According to ML-r2SCAN meta-GGA, a ScGa/diamond (111) Schottky junction has an interface energy of 2.51 J/m^2.
According to ML-r2SCAN meta-GGA, a chromium aluminum carbide/CdZnTe2 (110) Schottky junction has an interface energy of 1.35 J/m^2.
At the ML-r2SCAN meta-GGA level, VNi2Ga on 3C-SiC(001) shows an interface energy of 1.44 J/m^2.
At the ML-r2SCAN meta-GGA level, a Hf5Sn3/germanium (001) Schottky junction shows an interface energy of 0.16 J/m^2.
According to ML-r2SCAN meta-GGA, a HfGa3/AlGaSb2 (110) Schottky junction has an interface energy of 1.02 J/m^2.
At the ML-r2SCAN meta-GGA level, Pt3Si on ZnTe(110) shows an interface energy of 0.80 J/m^2.
According to ML-r2SCAN meta-GGA, a rhenium trioxide/silicon (111) Schottky junction has an interface energy of -3.71 J/m^2.
At the ML-r2SCAN meta-GGA level, NiSb on GaSb(110) shows an interface energy of 0.72 J/m^2.
According to ML-r2SCAN meta-GGA, a Pd5In3/boron phosphide (001) Schottky junction has an interface energy of 1.04 J/m^2.
According to ML-r2SCAN meta-GGA, a TiCr2/cadmium selenide (0001) Schottky junction has an interface energy of 0.16 J/m^2.
At the ML-r2SCAN meta-GGA level, LaRh3 on 6H-SiC(000-1) shows an interface energy of 0.49 J/m^2.
According to ML-r2SCAN meta-GGA, a Pt3In/AlGaN2 (000-1) Schottky junction has an interface energy of 1.40 J/m^2.
According to ML-r2SCAN meta-GGA, a Sc3RuC4/AlGaSb2 (110) Schottky junction has an interface energy of 0.18 J/m^2.
According to ML-r2SCAN meta-GGA, a titanium diboride/gallium antimonide (001) Schottky junction has an interface energy of 2.34 J/m^2.
At the ML-r2SCAN meta-GGA level, a tantalum hemicarbide/c-BN (110) Schottky junction shows an interface energy of 3.88 J/m^2.
At the ML-r2SCAN meta-GGA level, ZrTe3 on BeTe(110) shows an interface energy of 0.56 J/m^2.
At the ML-r2SCAN meta-GGA level, a vanadium disilicide/gallium nitride (000-1) Schottky junction shows an interface energy of 1.86 J/m^2.
At the ML-r2SCAN meta-GGA level, a nickel/AlGaSb2 (001) Schottky junction shows an interface energy of 0.44 J/m^2.
According to ML-r2SCAN meta-GGA, ZrPt3 on AlGaAs2(001) has an interface energy of 0.81 J/m^2.
According to ML-r2SCAN meta-GGA, a lutetium diboride/silicon (111) Schottky junction has an interface energy of 1.13 J/m^2.
According to ML-r2SCAN meta-GGA, a RhIn/silicon (110) Schottky junction, with Mg segregation has an interface energy of -0.13 J/m^2.
At the ML-r2SCAN meta-GGA level, a titanium disilicide/H-terminated diamond (110) Schottky junction shows an interface energy of 0.82 J/m^2.
According to ML-r2SCAN meta-GGA, CaGe2 on AlSb(110) has an interface energy of -0.03 J/m^2.
According to ML-r2SCAN meta-GGA, a RhSn2/AlGaSb2 (110) Schottky junction has an interface energy of 0.59 J/m^2.
At the ML-r2SCAN meta-GGA level, a Lu3Si5/β-Ga2O3 (-201) Schottky junction shows an interface energy of -4.18 J/m^2.
At the ML-r2SCAN meta-GGA level, Ta3Sb on Ge(110) shows an interface energy of 0.88 J/m^2.
At the ML-r2SCAN meta-GGA level, a nickel antimonide/Ga2AsP (001) Schottky junction shows an interface energy of 0.94 J/m^2.
At the ML-r2SCAN meta-GGA level, LaH2 on CdSe(000-1) shows an interface energy of -1.90 J/m^2.
According to ML-r2SCAN meta-GGA, Pd2Si on Ga2AsP(001) has an interface energy of 1.06 J/m^2.
At the ML-r2SCAN meta-GGA level, AuPb2 on β-Ga2O3(100) shows an interface energy of 0.99 J/m^2.
At the ML-r2SCAN meta-GGA level, HfC on ZnSe(110) shows an interface energy of 0.41 J/m^2.
According to ML-r2SCAN meta-GGA, a holmium/aluminum arsenide (001) Schottky junction has an interface energy of -2.23 J/m^2.